Co₅Sn₇ (space group P2/m); ML-r2SCAN meta-GGA; ωp,max 3.3 eV
AuMg₄Zn₃ (space group R3̄m); ML-r2SCAN meta-GGA; ωp,max 8.3 eV
Ag₂AlHfLiPa (space group P3̄m1); ML-r2SCAN meta-GGA; ωp,max 2.8 eV
CaO₂₀Pa₉ (space group P1̄); ML-r2SCAN meta-GGA; ωp,max 0.7 eV
Ag₄F₃S (space group I4/mmm); ML-r2SCAN meta-GGA; ωp,max 2.8 eV
Nd₃Pd₆Zn₅ (space group Pmmn); ML-r2SCAN meta-GGA; ωp,max 4.3 eV
Mg4Zn2Cu (space group R-3m); ML-r2SCAN meta-GGA; ωp,max 7.1 eV
F₃SSe₄Tm₈ (space group R3̄m); ML-r2SCAN meta-GGA; ωp,max 2.9 eV
BaFe₂Sn (space group Cm); ML-r2SCAN meta-GGA; ωp,max 3.6 eV
Au₂Ga₄Ge (space group I4/mmm); ML-r2SCAN meta-GGA; ωp,max 7.0 eV
Ga₂Pd₃Sb₂ (space group C2/m); ML-r2SCAN meta-GGA; ωp,max 5.6 eV
SmNi4Ag (space group Pmma); ML-r2SCAN meta-GGA; ωp,max 3.4 eV
BiPd₄Te₇ (space group R3); ML-r2SCAN meta-GGA; ωp,max 3.1 eV
CuFeRh₂ (space group P4/mmm); ML-r2SCAN meta-GGA; ωp,max 5.6 eV
GeSc₂Zr (space group Cmcm); ML-r2SCAN meta-GGA; ωp,max 2.6 eV
InTi₂W (space group P4/mmm); ML-r²SCAN+rVV10; ωp,max 4.0 eV
Fe₂NPd₂ (space group P4/mmm); ML-r2SCAN meta-GGA; ωp,max 4.1 eV
CaMgNi (space group Pnma); ML-r2SCAN meta-GGA; ωp,max 4.4 eV
Ca4LaTe5 (space group I4/m); ML-r2SCAN meta-GGA; ωp,max 2.8 eV
GaPd₆W (space group P4/mmm); ML-r2SCAN meta-GGA; ωp,max 3.3 eV
GaIr₃Rh₉Ti₃ (space group Pnnm); ML-r2SCAN meta-GGA; ωp,max 4.3 eV
HfVPdC (space group P-6m2); ML-r2SCAN meta-GGA; ωp,max 3.4 eV
Ga₃Mg₃Rh₂Ru (space group P6̄2m); ML-r2SCAN meta-GGA; ωp,max 4.6 eV
BaCuMg₃ (space group Cmcm); ML-r2SCAN meta-GGA; ωp,max 4.3 eV